CsMn2O12P3Sc in P-1, No. 2 by ML-r²SCAN+U -> volume scaling exponent of the magnetic moment 0.04
B2Fe2V in I4/mmm, No. 139 by ML-r2SCAN -> volume scaling exponent of the magnetic moment 1.64
CoInS3 in Cmc21, No. 36 by ML-r2SCAN -> volume scaling exponent of the magnetic moment 0.85
Co4PZn3 in P4/mmm, No. 123 by ML-r2SCAN -> volume scaling exponent of the magnetic moment 3.24
W2Ni3Ga in P63/mmc by ML-r2SCAN -> volume scaling exponent of the magnetic moment 2.99
BaIn2MnS5 in I4/mcm, No. 140 by ML-r2SCAN -> volume scaling exponent of the magnetic moment 0.10
C4CaMn3MoNi in I4mm, No. 107 by ML-r2SCAN -> volume scaling exponent of the magnetic moment 1.43
In2MnSe6Zr2 in C2/m, No. 12 by ML-r²SCAN+rVV10 -> volume scaling exponent of the magnetic moment 0.06
Mo2Ta2W3 in R-3m, No. 166 by ML-r2SCAN -> volume scaling exponent of the magnetic moment 7.55
B2Bi2Fe2O9 in Pbam, No. 55 by ML-r²SCAN+U -> volume scaling exponent of the magnetic moment 0.02
MnIn2SnO6 in R3 by ML-r²SCAN+U -> volume scaling exponent of the magnetic moment 0.05
Cr15O16 in P1, No. 1 by ML-r²SCAN+U -> volume scaling exponent of the magnetic moment 0.39
Ge2NiRh4 in P3m1, No. 156 by ML-r2SCAN -> volume scaling exponent of the magnetic moment 1.58
Mn6SnTe2 in I4mm, No. 107 by ML-r2SCAN -> volume scaling exponent of the magnetic moment 0.47
La3Hf3IrTe2 in P4/nmm by ML-r2SCAN -> volume scaling exponent of the magnetic moment 3.77
Gd2Pd in Pnma, No. 62 by ML-r2SCAN -> volume scaling exponent of the magnetic moment 0.13